Surrogate-model predictions

surrogate HSE06 predicts that interstitial N atoms in charge state +1 in LaAlO3 (space group R-3c) (rhombohedral) has a migration enthalpy of 2.09 eV.
ML-estimated r2SCAN gives the interstitial Pd atom carrying total charge +2 in Sc2O3 (bixbyite) an energy barrier for diffusion (excluding formation) of 1.84 eV.
ML-r2SCAN predicts that interstitial He atoms in Pt (fcc) has a hopping barrier for long-range diffusion of 0.66 eV.
surrogate r2SCAN predicts that Be migration by the vacancy mechanism in Ru (space group P63/mmc) (hcp, on Ru's site, paired with a vacancy of Ru) has a rate-limiting migration barrier of 1.71 eV.
estimated r2SCAN gives Mn_i^0 in monoclinic ZrO2 a diffusion barrier of 2.52 eV.
surrogate r2SCAN predicts that interstitial Au diffusion in LiTaO3 (space group R3c) (rhombohedral, charge -1) has a long-range migration barrier of 1.17 eV.
estimated HSE06 gives F migration by the vacancy mechanism in ZnS (space group F-43m) (zinc-blende, on S's site, paired with a vacancy of S, charge +1) a kinetic barrier to long-range diffusion of 2.68 eV.
ML-r2SCAN predicts that Ru substituting N and migrating via a N vacancy in TaN (space group P-6m2) (WC-type) has a long-range migration barrier of 4.88 eV.
estimated HSE06 gives hafnium migration by the interstitial mechanism in ZnSe (space group F-43m) (zinc-blende, charge +1) a migration enthalpy of 1.52 eV.
ML-predicted r2SCAN predicts that the +1 state of Co(i) in quartz-type GeO2 has an activation energy for migration of 0.3 eV.
ML-predicted r2SCAN gives Ta in interstitial configuration with charge +2 in WSe2 (bulk 2H) a migration barrier of 1.73 eV.
ML-estimated r2SCAN predicts that I_Ti–V_Ti pair in rock-salt TiC has an activation energy for migration of 5.01 eV.
ML-r2SCAN gives vacancy-mediated K_Zn (V_Zn partner) in charge state -3 in wurtzite ZnO a migration barrier of 1.51 eV.